Surrogate-model predictions

- fcc aluminum(111)/tetragonal niobium phosphide (001) junction: surrogate r2SCAN+rVV10 work of separation 3.75 J/m²
- rhombohedral aluminum carbide (0001)/tetragonal AlGaAs2(001) [zincblende (100)] junction: surrogate r2SCAN+rVV10 work of separation 0.75 J/m²
- P4/nmm PbClF(001) on R3m BaTiO3(11-20): surrogate r2SCAN+rVV10 work of separation 0.47 J/m²
- hexagonal beryllium oxide (10-10)/rock-salt sodium hydride (100) junction: surrogate r2SCAN+rVV10 work of separation 0.44 J/m²
- Fd-3m ZnCr2O4(100) on Fm-3m KH(100): surrogate r2SCAN+rVV10 work of separation 1.37 J/m²
- I41/amd Sn(101) on Fd-3m Mg2GeO4(111): surrogate r2SCAN+rVV10 (remark: this method failed a lab check: work of separation) work of separation 1.59 J/m²
- hexagonal dihafnium sulfide (10-12)/orthorhombic magnesium germanium nitride (100) junction: surrogate r2SCAN+rVV10 (remark: this method failed a lab check: work of separation) work of separation 2.82 J/m²
- orthorhombic Ir2Si(001)/cubic LaRu2(100) junction: surrogate r2SCAN+rVV10 work of separation 3.79 J/m²
- cubic LaRu2(110)/cubic copper niobium sulfide (110) junction: surrogate r2SCAN+rVV10 (remark: this method failed a lab check: work of separation) work of separation 2.66 J/m²
- hexagonal Ti2GaC(0001)/cubic LaPt2(111) junction: surrogate r2SCAN+rVV10 work of separation 3.43 J/m²
- rhombohedral Pd20Te7(01-12)/stannite silver zinc tin sulfide (110) junction: surrogate r2SCAN+rVV10 (remark: this method failed a lab check: work of separation) work of separation 1.25 J/m²
- P213 CoSi(100) on I4/m Nb4N5(001): surrogate r2SCAN+rVV10 work of separation 2.8 J/m²